ML-r2SCAN+rVV10 with HSE06 band edges predicts that H(i) in SrLaAsSe (#160) (in the growth regime where the defect forms most readily) (remark: further charges may be stable) has a formation energy with Fermi level in mid gap of 1.07 eV. ML-r2SCAN+rVV10 with HSE06 band edges gives Li(Cd) in Cd4TeSe3 (#215) (in the growth regime where the defect forms most readily) (remark: further charges may be stable) a formation energy with Fermi level in mid gap of 0.49 eV. an ML model of the study of a defect (r2SCAN, against HSE06's band edges) gives H(i) in Al2SiO5 (#2) (remark: further charges may be stable) a defect's formation energy in mid-gap, under the growth that favours it of 1.95 eV. ML-r2SCAN with HSE06 band edges predicts that Ce(Sr) in SrMoO4 (strontium molybdate) (#88) (in the growth regime where the defect forms most readily) (remark: further charges may be stable) has a formation energy with Fermi level in mid gap of -0.81 eV. ML-r2SCAN with HSE06 band edges gives Fe(Ta) in Ta2O5 (tantalum pentoxide) (#15) (in the growth regime where the defect forms most readily) (remark: further charges may be stable) a formation energy with Fermi level in mid gap of 1.45 eV. ML-r2SCAN with HSE06 band edges predicts that O(As) in RhSbAs (#14) (in the growth regime where the defect forms most readily) (remark: further charges may be stable) has a formation energy with Fermi level in mid gap of 2.19 eV. ML-r2SCAN with HSE06 band edges predicts that Pr(Sr) in Sr3Al2P4 (#15) (in the growth regime where the defect forms most readily) (remark: further charges may be stable) has a formation energy with Fermi level in mid gap of 0.31 eV. ML-r2SCAN with HSE06 band edges predicts that N on S's site in Mg2HgCdS4 (I-42m) (in the growth that favours it most) (remark: further charges may be stable) has a formation energy with Fermi level in mid gap of 3.89 eV. ML-r2SCAN with HSE06 band edges gives Fe(Cu) in Cu2MgSiTeSe3 (#8) (in the growth regime where the defect forms most readily) (remark: further charges may be stable) a formation energy with Fermi level in mid gap of 0.98 eV. ML-r2SCAN+rVV10 with HSE06 band edges predicts that Re(Cd) in Cd3Ge22S31 (#61) (in the growth regime where the defect forms most readily) (remark: further charges may be stable) has a formation energy with Fermi level in mid gap of 1.64 eV. an ML model of the study of a defect (r2SCAN+rVV10, against HSE06's band edges) predicts that Cr on Sn's site in MgSnAsP (I212121) (remark: further charges may be stable) has a defect's formation energy in mid-gap, under the growth that favours it of 1.89 eV. an ML model of the study of a defect (r2SCAN+rVV10, against HSE06's band edges) gives N(i) in In2Te5 (diindium pentatelluride) (#9) (remark: further charges may be stable) a defect's formation energy in mid-gap, under the growth that favours it of 2.98 eV. ML-r2SCAN with HSE06 band edges gives S on Se's site in Rb2TeSe3 (P213) (in the growth that favours it most) (remark: further charges may be stable) a formation energy with Fermi level in mid gap of 0.09 eV. ML-r2SCAN with HSE06 band edges predicts that Mg(Ca) in PbCl2-type calcium fluoride (in the growth regime where the defect forms most readily) (remark: further charges may be stable) has a formation energy with Fermi level in mid gap of 0.67 eV. ML-r2SCAN with HSE06 band edges predicts that Bi(Pb) in Pb2ZrTiO6 (PZT 50/50) (#99) (in the growth regime where the defect forms most readily) (remark: further charges may be stable) has a formation energy with Fermi level in mid gap of -0.13 eV. ML-r2SCAN+rVV10 with HSE06 band edges predicts that O(Te) in GeOTe (#174) (in the growth regime where the defect forms most readily) (remark: further charges may be stable) has a formation energy with Fermi level in mid gap of 1.06 eV. ML-r2SCAN+rVV10 with HSE06 band edges predicts that B(As) in Ge2SiAs3 (#12) (in the growth regime where the defect forms most readily) (remark: further charges may be stable) has a formation energy with Fermi level in mid gap of 2.34 eV. ML-r2SCAN with HSE06 band edges predicts that Si(As) in KAsF6 (potassium hexafluoroarsenate) (#166) (in the growth regime where the defect forms most readily) (remark: further charges may be stable) has a formation energy with Fermi level in mid gap of 0.05 eV. ML-r2SCAN with HSE06 band edges predicts that La(Ga) in Ca3Ga2P4 (#15) (in the growth regime where the defect forms most readily) (remark: further charges may be stable) has a formation energy with Fermi level in mid gap of 1.94 eV. an ML model of the study of a defect (r2SCAN+rVV10, against HSE06's band edges) gives H(i) in Cd4Te2SeS (#121) (remark: further charges may be stable) a defect's formation energy in mid-gap, under the growth that favours it of 1.34 eV. an ML model of the study of a defect (r2SCAN+rVV10, against HSE06's band edges) gives Cr on P's site in InP (F-43m) (remark: further charges may be stable) a defect's formation energy in mid-gap, under the growth that favours it of 2.16 eV. ML-r2SCAN with HSE06 band edges predicts that v(Ca) in Ag2CaGeS4 (#2) (in the growth regime where the defect forms most readily) (remark: further charges may be stable) has a formation energy with Fermi level in mid gap of -0.12 eV. an ML model of the study of a defect (r2SCAN+rVV10, against HSE06's band edges) predicts that S on Cl's site in C6H4B2N2SeCl6 (C2/c) (remark: further charges may be stable) has a defect's formation energy in mid-gap, under the growth that favours it of 1.75 eV. ML-r2SCAN+rVV10 with HSE06 band edges predicts that O(i) in TmSc3O6 (#2) (in the growth regime where the defect forms most readily) (remark: further charges may be stable) has a formation energy with Fermi level in mid gap of 0.95 eV. an ML model of the study of a defect (r2SCAN, against HSE06's band edges) predicts that Al(Ge) in SnGe2Si (#122) (remark: further charges may be stable) has a defect's formation energy in mid-gap, under the growth that favours it of 0.16 eV. an ML model of the study of a defect (r2SCAN, against HSE06's band edges, with one trapped carrier's self-interaction removed) predicts that Na(i) in Sn3SiO8 (#71) (remark: further charges may be stable) has a defect's formation energy in mid-gap, under the growth that favours it of 1.57 eV. ML-r2SCAN+rVV10 with HSE06 band edges predicts that v(Si) in Tl4Al6SiS13 (#120) (in the growth regime where the defect forms most readily) (remark: further charges may be stable) has a formation energy with Fermi level in mid gap of 1.62 eV. an ML model of the study of a defect (r2SCAN, against HSE06's band edges) gives H(i) in Sr2GeO4 (strontium orthogermanate) (#33) (remark: further charges may be stable) a defect's formation energy in mid-gap, under the growth that favours it of 0.55 eV. an ML model of the study of a defect (r2SCAN, against HSE06's band edges) predicts that H(i) in NaPuWO4(SeO4) (#82) (remark: further charges may be stable) has a defect's formation energy in mid-gap, under the growth that favours it of 1.09 eV. ML-r2SCAN+rVV10 with HSE06 band edges gives P(S) in Cs5PuTh4NiSe10S3 (#2) (in the growth regime where the defect forms most readily) (remark: further charges may be stable) a formation energy with Fermi level in mid gap of 1.25 eV. ML-r2SCAN with HSE06 band edges predicts that Ga(As) in Ga3Co2As5O20 (#5) (in the growth regime where the defect forms most readily) (remark: further charges may be stable) has a formation energy with Fermi level in mid gap of 3.28 eV. an ML model of the study of a defect (r2SCAN, against HSE06's band edges) gives Mn(Al) in AlTaO4 (aluminum tantalate) (#60) (remark: further charges may be stable) a defect's formation energy in mid-gap, under the growth that favours it of 0.18 eV.